Estimates, from a fitted model

Columns: ML-estimated band gap [electron volts]; ML-estimated Debye temperature [kelvin]; ML-estimated polycrystalline bulk modulus [GPa]; ML-estimated tensile modulus [gigapascals]
KI0.2Br0.8 is 6.51 157 14.5 17.9
Li4HgTe3O is 1.16 180 27.6 31.1
VCl (I4_1/amd, #141) is 1.80 270 37.6 52
KFe(SeO4)2 is 2.42 312 33.1 53
Na5Hf0.7Ti0.3Sb3 is 0.76 207 25.0 34.1
Na4PH is 2.05 364 22.6 37.8
HoV2NdO8 is 3.57 400 123 127
RbEr2PS7 is 2.90 239 35.4 48.4